According to ML-r2SCAN+rVV10, hexagonal Ti₅Si₃(0001) on top of cubic RbF(100) (remark: this method failed a lab check) has a work per unit area to separate the interface into two free surfaces of 0.98 J/m².

According to ML-HSE06, MgPo₅ in P4₂ has a ΔEf of -0.18 eV atom⁻¹.

At the ML-HSE06 with spin–orbit coupling level, In0.8125Ga0.1875As/In0.9375Ga0.0625P on InP(001) (remark: this method failed a lab check) shows a ΔEc (second layer relative to the first layer) of 0.44 eV.

According to ML-r2SCAN+rVV10 with HSE06 band edges, trigonal MgCl₂(0001) deposited on cubic ZnSe(111)A has a ΔEv (film relative to the substrate) of -3.87 eV.

At the ML-r2SCAN+rVV10 level, SSiTe in C2/m shows a ΔEf of -0.39 eV atom⁻¹.

At the ML-r2SCAN level, CsCu₂F₅ in Cmcm shows an effective mass of electrons of 6.9 m0.

At the ML-r2SCAN level, amorphous Co67Ta17B16 (remark: a learned potential made the glass) shows a volumetric mass density of 10.83 g/cm³.

At the ML-r2SCAN+rVV10 level, a neutral In vacancy in Rb2InTaTe4 in Fddd (In-rich) shows a ΔEf of 1.05 eV.